Values estimated by a neural network for materials that may not exist

Crystal; Space group; System; Method; Result
C5 Hf1 Ta5 (201) surface; C2/m; -; ML-RPBE; DFT (RPBE) adsorption energy for H* -0.47 eV
YPd2Ge; Fm-3m; (110) surface; an ML model of the study of adsorption in HSE06+D4 (starting from r²SCAN's structures); HSE06+D4 adsorption energy of hydrogen -0.67 eV
Fe2 Ir1 Pd1 (104) surface; P4/mmm; -; ML-RPBE; DFT (RPBE) adsorption energy for C* 2.03 eV
In2 Pt9 W1 (100) surface; P4/mmm; -; ML-RPBE; ΔE_ads(HCOO) at the RPBE level -1.17 eV
B1 Pr1 Ta1 (311) surface; Pmma; -; ML-r2SCAN; adsorption energy of CO calculated with the r²SCAN functional -3.13 eV
Al2 As2 Ca1 (001) surface; P21/m; -; ML-RPBE; DFT (RPBE) adsorption energy for H* -0.13 eV
Ta4VCu2Rh; P-43m; (100) surface; ML-r2SCAN; r²SCAN ΔE_ads(O) -2.88 eV
N1 O4 Ta3 (100) surface; P-1; -; ML-r2SCAN; adsorption energy of OOH calculated with the r²SCAN functional 2.33 eV
Ag1 P1 Pd1 (111) surface; F-43m; -; ML-RPBE; DFT (RPBE) adsorption energy for H* -0.04 eV
Li2 Pt1 (20-21) surface; P6/mmm; -; ML-r2SCAN; adsorption energy of OOH calculated with the r²SCAN functional 1.88 eV
Ba6 Be2 Bi1 (0001) surface; P-62m; -; ML-r2SCAN; r²SCAN ΔE_ads(F) -3.23 eV
Co3 Ge1 Mn2 (11-22) surface; P63/mmc; -; ML-BEEF-vdW, on RPBE's structures; ΔE_OH* (BEEF-vdW) -0.71 eV
Ni3RuSi4; Pm; (011) surface; ML-RPBE; ΔE_ads(CO) at the RPBE level -1.20 eV
Ge1 Pt3 Y1 (201) surface; P4/nmm; -; ML-RPBE; DFT (RPBE) adsorption energy for S* -1.46 eV
Hf3 N4 Ta1 (01-18) surface; R-3m; -; an ML model of the study of adsorption in HSE06 (starting from r²SCAN+rVV10's structures); S adsorption energy (HSE06) -2.09 eV
As1 Co1 Nb1 (112) surface; Pnma; -; ML-RPBE; DFT (RPBE) adsorption energy for O* -1.15 eV
Ta4W3Mn; Pmmm; (001) surface; an ML model of the study of adsorption in HSE06 (starting from r²SCAN's structures); ΔE_ads(CO) at the HSE06 level -2.73 eV
Au1 Co3 Mg2 (10-12) surface; P-3m1; -; ML-RPBE; DFT (RPBE) adsorption energy for O* -1.00 eV
Al1 In3 Ti2 (100) surface; Amm2; -; ML-BEEF-vdW, on RPBE's structures; H adsorption energy (BEEF-vdW) -0.27 eV
O4 P1 Y1 (011) surface; Cmcm; -; ML-RPBE; ΔE_ads(OH) at the RPBE level 1.92 eV
Cu3 Ga3 Hg4 Se4 Sn2 Te8 (201) surface; P4/nmm; -; an ML model of the study of adsorption in HSE06 (starting from r²SCAN's structures); ΔE_ads(CO) at the HSE06 level -0.35 eV
PdCu5; P2/m; (001) surface; ML-RPBE; DFT (RPBE) adsorption energy for H* -0.09 eV
B1 C5 Hf6 (310) surface; C2/m; -; ML-RPBE; DFT (RPBE) adsorption energy for N* -1.54 eV
Si1 Ta2 Zr1 (011) surface; Cmcm; -; ML-r2SCAN; r²SCAN ΔE_ads(H) -1.30 eV